A fitted model's guesses for possibly hypothetical materials (not calculations)

We ran ML-r2SCAN on hexagonal Ti5Si3 and found that its direction-averaged coefficient of linear thermal expansion (CLTE) at 300 K is 7.6 ppm/°C.
We ran ML-r2SCAN, quasi-harmonic to first order on intermetallic Ti4NbPd5 (R-3m) and found that its mean linear thermal expansion coefficient at 300 K from r2SCAN is 10.7 ppm/°C.
We ran ML-r2SCAN on V5P4 (I4/m) and found that its direction-averaged coefficient of linear thermal expansion (CLTE) at 300 K is 8.7 ppm/°C.
When intermetallic PtGa (Pnma) is calculated with ML-r2SCAN, quasi-harmonic to first order, the mean linear thermal expansion coefficient at 300 K from r2SCAN is 11.7 ppm/°C.
When Ta4Al7Ni9Ge6B (Pmmm) is calculated with ML-r2SCAN, quasi-harmonic to first order, the mean linear thermal expansion coefficient at 300 K from r2SCAN is 9.2 ppm/°C.
When the potassium sodium aluminum arsenide K2NaAlAs2 (Ibam) is calculated with ML-r2SCAN+rVV10, quasi-harmonic to first order, the mean linear thermal expansion coefficient at 300 K from r2SCAN is 22.5 ppm/°C.
When intermetallic Ta2In16Bi4Pd29 (I222) is calculated with ML-r2SCAN, quasi-harmonic to first order, the mean linear thermal expansion coefficient at 300 K from r2SCAN is 13.4 ppm/°C.
We ran ML-r2SCAN on SrCa3Si2N5 (Fmm2) and found that its direction-averaged coefficient of linear thermal expansion (CLTE) at 300 K is 10.0 ppm/°C.
When the rhodium nitride Rh3N (P6_322) is calculated with ML-r2SCAN, the direction-averaged coefficient of linear thermal expansion (CLTE) at 300 K is 7.9 ppm/°C.
We ran ML-r2SCAN, quasi-harmonic to first order on the mercury sulfide HgS (P6_3mc) and found that its mean linear thermal expansion coefficient at 300 K from r2SCAN is 4.6 ppm/°C.
When RuLi (P-6m2) is calculated with ML-r2SCAN, the direction-averaged coefficient of linear thermal expansion (CLTE) at 300 K is 14.3 ppm/°C.
We ran ML-r2SCAN, quasi-harmonic to first order on intermetallic SrSnBi (P4/nmm) and found that its mean linear thermal expansion coefficient at 300 K from r2SCAN is 19.1 ppm/°C.
We ran ML-r2SCAN on the zinc germanide ZnGe (Cmcm) and found that its direction-averaged coefficient of linear thermal expansion (CLTE) at 300 K is 19.7 ppm/°C.
When intermetallic Hf5Rh4 (Pmmm) is calculated with ML-r2SCAN, quasi-harmonic to first order, the mean linear thermal expansion coefficient at 300 K from r2SCAN is 8.3 ppm/°C.
We ran ML-r2SCAN, quasi-harmonic to first order on the magnesium vanadium rhodium boride Mg2VRh5B2 (P4/mbm) and found that its mean linear thermal expansion coefficient at 300 K from r2SCAN is 9.0 ppm/°C.
We ran ML-r2SCAN, quasi-harmonic to first order on the aluminum gallium nitride Al5Ga5N8 (P-42m) and found that its mean linear thermal expansion coefficient at 300 K from r2SCAN is 5.0 ppm/°C.